Learned estimates of DFT results for materials that may not exist (not simulated directly)

| crystal | symmetry | theory | direct absorption onset at α = 10 μm⁻¹ [eV] |
|---|---|---|---|
| K5ClO6 | C2/m | ML-r2SCAN shifted to the HSE06 gap | 5.24 |